# Estimates from a network trained on simulations for materials that may not exist (not simulated directly)

With ML-r²SCAN+rVV10, we obtain for Y3Bi2Te in P-3m1 a cohesive energy with SOC of 4.49 eV atom⁻¹.
Calculations on Au3 Mg4 Pd1 in R3̄m with ML-r2SCAN yield a cohesive energy with SOC of 3.37 eV atom⁻¹.
With ML-r2SCAN, we obtain for Hf3 In2 S6 in Amm2 a cohesive energy with SOC of 5.08 eV atom⁻¹.
Calculations on Co3 Pt2 Rh2 in C2/m with ML-r2SCAN yield a cohesive energy with SOC of 4.99 eV atom⁻¹.
With ML-r2SCAN, we obtain for Al4 La1 Ni1 in Cmcm a cohesive energy with SOC of 4.35 eV atom⁻¹.
With ML-r2SCAN, we obtain for Tl2Mn3Te6 in C2/m a cohesive energy with SOC of 2.69 eV atom⁻¹.
With ML-r²SCAN+rVV10, we obtain for AsS2 in R-3m a cohesive energy with SOC of 3.08 eV atom⁻¹.
Calculations on As1 O8 P1 Pb1 Sn1 in Amm2 with ML-r2SCAN yield a cohesive energy with SOC of 4.53 eV atom⁻¹.
With ML-r²SCAN+rVV10, we obtain for Pt1 Se2 Y3 in Pca2₁ a cohesive energy with SOC of 5.69 eV atom⁻¹.
Calculations on Au14 Mg7 Rh2 Sr9 Zn4 in R3̄m with ML-r2SCAN yield a cohesive energy with SOC of 3.25 eV atom⁻¹.
Calculations on La3Cu4Ga7 in C2/m with ML-r2SCAN yield a cohesive energy with SOC of 3.81 eV atom⁻¹.
With ML-r2SCAN, we obtain for Ca2 Pd3 Sn1 Zn4 in P4̄m2 a cohesive energy with SOC of 3.09 eV atom⁻¹.
Calculations on La6IrAg5 in C2/m with ML-r2SCAN yield a cohesive energy with SOC of 4.01 eV atom⁻¹.
With ML-r2SCAN, we obtain for Al10 Fe3 Ga6 Ir9 Ti12 in I4̄m2 a cohesive energy with SOC of 5.33 eV atom⁻¹.
With ML-r²SCAN+rVV10, we obtain for tungsten nitride trichloride in P1̄ a cohesive energy with SOC of 4.25 eV atom⁻¹.
With ML-r2SCAN, we obtain for Cr7 Zr6 in R3̄m a cohesive energy with SOC of 4.34 eV atom⁻¹.
Calculations on Co1 Pd9 Zn2 in P4/mmm with ML-r2SCAN yield a cohesive energy with SOC of 3.96 eV atom⁻¹.
With ML-r2SCAN, we obtain for Ag2 Rh1 Y3 in Cmmm a cohesive energy with SOC of 4.40 eV atom⁻¹.
Calculations on Co2 Ir1 Mn6 Rh2 Si2 in Immm with ML-r2SCAN yield a cohesive energy with SOC of 4.69 eV atom⁻¹.
Calculations on Au4 Ga1 In2 La1 in R3̄m with ML-r2SCAN yield a cohesive energy with SOC of 3.68 eV atom⁻¹.
With ML-r2SCAN, we obtain for Ga10 Ir4 Y5 in P4/mbm a cohesive energy with SOC of 4.75 eV atom⁻¹.
Calculations on Ag1 Au1 Cu1 in Cm with ML-r2SCAN yield a cohesive energy with SOC of 3.47 eV atom⁻¹.
Calculations on Ta3Cd2N in P4132 with ML-r2SCAN yield a cohesive energy with SOC of 5.31 eV atom⁻¹.
With ML-r2SCAN, we obtain for As1 Pt2 Se4 in C2/m a cohesive energy with SOC of 3.59 eV atom⁻¹.